{"compound": "Ti2GaN", "space_group": "Cmcm", "method": "ML-DFT (r2SCAN)", "spectral reflectance R(λ) at 450 nm [%]": 50.6}